- orthorhombic NbCr₃ [Cmmm]: ML-DFT (r2SCAN) daylight through a 10 nm film 12.2 %
- trigonal AuCu₂Zr₃Y [P3m1]: ML-DFT (r2SCAN) interband ε2 (0.5 eV) 70
- tetragonal SnZrCrO₆ [P4₂nm]: ML-hybrid DFT (HSE06) birefringence 0.066
- orthorhombic In₂Ca₃P₄ [Pnnm]: ML-DD-r2SCANH with spin-orbit coupling excess of the least direct gap over the band gap by DD-r2SCANH 0.001 eV
- orthorhombic CuGa₂Sc₆Te₁₄ [Fmmm]: ML-DFT (r2SCAN) interband ε2 (0.75 eV) 8.8
- tetragonal IrRuCaP₂ [I4̄m2]: ML-DFT (r2SCAN) absorption of a small sphere in water (400 to 700 nm) 15.6 μm²/μm³
- tetragonal GeMoO₄ [I4₁md]: ML-r2SCAN+U and HSE06 largest harvesting figure 0.84 GPa
- orthorhombic CsH₃FPO₄ [Pna2₁]: ML-DFT (r2SCAN) Debye temperature of the mean phonon frequency 1438 K
- orthorhombic Rh₂PdRe₂Cu₃La₈ [Amm2]: ML-DFT (r2SCAN) colour CIELAB (L*) 79.4
- orthorhombic Ni₄GeBi [Cmcm]: ML-DFT (r2SCAN) elastic constant (C66) 54.5 GPa
- Na2NiO2 [Cmc21]: ML-r2SCAN+U mean sound speed 3.35 km/s
- monoclinic SiSeS [C2/m], S-site F: ML-hybrid DFT (HSE06) (remark: further charges may be stable) transition level below conduction band (+1/0) 1.83 eV
- tetragonal Fe₅Co₄Si₅Ir₆ [P4/mmm]: ML-DFT (r2SCAN) interband ε2 (1.5 eV) 22.2
- rhombohedral Cd₄HgF₁₀ [R3̄m]: ML-DFT (r2SCAN) electron mass (in the ab plane) 0.40 m_e
- Cu7Pt4 [P-1]: ML-DFT (r2SCAN) lead of parallel spins over the best other order 0 meV per magnetic atom
- (101̄1) rhombohedral TiMnLu₂O₆ surface [R3̄m], from the bulk band edges: ML-r2SCAN+U electron affinity 2.68 eV
- orthorhombic TaScNd₂O₇ [Imma]: ML-r2SCAN shifted to the HSE06 gap onset of direct absorption at 10 per μm 5.81 eV
- rhombohedral Fe₃Zn₂As [R3̄m]: ML-DFT (r2SCAN) spin polarisation at Fermi level -18 %
- rhombohedral TiSc₃Na₃S₈ [R3̄m]: ML-DFT (r2SCAN) hole mass (along c) 8.4 m_e
- cubic BiIrTe [P2₁3], for T = 300 K: ML-DFT (r2SCAN) frequency below which heat is carried (90%) 95 cm-1
- rhombohedral BaAuHf₂ [R3̄m]: ML-DFT (r2SCAN) states at the Fermi level 0.75 per eV per atom
- NbW6Mo [P4/mmm]: ML-DFT (r2SCAN) states at Fermi level with spin-orbit coupling 0.364 per eV per atom
- trigonal Zn₂MgBaO₂Te₂ [P3m1]: ML-DFT (r2SCAN) widest phonon gap 131 cm-1
- tetragonal BaCl₂F₈ [I4̄]: ML-DFT (r2SCAN) size of hydrostatic d 0.00 pC/N
- tetragonal Sn₂ZnBeSb₄ [I4̄], for T = 300 K: ML-DFT (r2SCAN) frequency below which heat is carried (90%) 69.7 cm-1
- EuAl [Pm-3m]: ML-DFT (r2SCAN) reflectance (550 nm) 55.3 %
- tetragonal Zn₃PtGa₁₂ [P4/mmm]: ML-DFT (r2SCAN) resistivity times mean free path 9.6 ×10⁻¹⁶ Ω m²
- cubic MoCu₃O₆ [Pa3̄]: ML-DFT (r2SCAN) vibrational free energy (200 K) 52.4 meV/atom
- monoclinic La₂CaF₈ [C2/m]: ML-DFT (r2SCAN) widest phonon gap 3 cm-1
- triclinic C₆H₄Cl₄GaNSePo [P1̄]: ML-hybrid DFT (HSE06) estimated least direct gap 2.49 eV
- orthorhombic Al₄CdS₇ [Pmn2₁]: ML-r2SCAN+rVV10 bulk over shear modulus 1.50
- GeAs4 [P-1]: ML-DFT (r2SCAN) zero point energy 29.8 meV/atom